formula  space group  method  elastic constant C33 [GPa]
Zr2SbPS2  Immm  ML-DFT (r2SCAN)  182
Sr2AlAu  Amm2  ML-DFT (r2SCAN)  47
BaSiAgAs2  I-4m2  ML-DFT (r2SCAN)  77
Sr3FeAlSn2  Imm2  ML-DFT (r2SCAN)  73